Estimates, from a fitted model

ML-estimated tensile modulus [GPa]
Sc3GeN | 210
Ti3Si0.7Ge0.3C2 | 325
Fe3AlN | 327
Ba0.2Sr0.8O | 130
V2Ge0.61P0.39C | 299
NiLu2 | 65
CaLi2Si4C3 | 141
Sc0.42Yb1.58Si2O7 | 193
Sc0.54Fe0.333Co0.037Al0.09 | 99
Cu0.9Ag0.1 | 126
NbYb3O7 (Fm-3m) | 199
YCo2.11Cu1.89B | 185
Pd2Li | 111
RhMoTaTiVC5 | 384
Hf0.22Ti0.78 | 115
Gd2.91La0.09GaO6 | 157
Mo0.9Rh0.1 | 297
MnAgP0.4Si0.6 | 122
Co23La6 | 95
Sr0.05Ta0.95N0.98 | 425
Nb3HfCaNO9 | 213
LiB10 | 403
Li2.6Fe0.4N (P6/mmm) | 94
Zn3S4O15 | 90